crystal, symmetry, case, theory, result
K3(O2)Br, No. 123, for T = 300 K, ML-r²SCAN, isotopically pure lattice thermal conductivity 1.2 W/(m K)
RaCaRu2O7, No. 13, temperature: 300, ML-r²SCAN, mean lattice thermal conductivity with one isotope of each element at 300 K by the Boltzmann equation in r2SCAN 2.7 W/(m K)
Ca4La4Al9Fe3O28, No. 35, for T = 300 K, ML-r²SCAN, isotopically pure lattice thermal conductivity 2.6 W/(m K)
Na2ZrP2, No. 72, for T = 300 K, ML-r2SCAN+rVV10, isotopically pure lattice thermal conductivity 2.1 W/(m K)
Al9Sn2O16(BO3), No. 8, -, ML-r²SCAN, mean lattice thermal conductivity with one isotope of each element at 300 K by the Boltzmann equation in r2SCAN 12 W/(m K)
InSiSe3, No. 148, for T = 300 K, ML-r2SCAN+rVV10, isotopically pure lattice thermal conductivity 4 W/(m K)
TlPb3Cu2GaSiO8, No. 2, for T = 300 K, ML-r2SCAN+U, isotopically pure lattice thermal conductivity 0.7 W/(m K)
KDyCdSe3, No. 63, -, ML-r2SCAN+rVV10, mean lattice thermal conductivity with one isotope of each element at 300 K by the Boltzmann equation in r2SCAN 1.2 W/(m K)
CaZnIn2Fe2O8, No. 36, for T = 300 K, ML-r2SCAN+U, isotopically pure lattice thermal conductivity 7 W/(m K)
BaSrBiI, No. 160, temperature: 300, ML-r2SCAN+rVV10, mean lattice thermal conductivity with one isotope of each element at 300 K by the Boltzmann equation in r2SCAN 1.2 W/(m K)
O7Ge2Bi2, No. 115, temperature: 300, ML-r²SCAN, mean lattice thermal conductivity with one isotope of each element at 300 K by the Boltzmann equation in r2SCAN 1.5 W/(m K)
Fr4TeSeBr8, Pccn, at 300 K, ML-r2SCAN+rVV10, isotopically pure lattice thermal conductivity 0.27 W/(m K)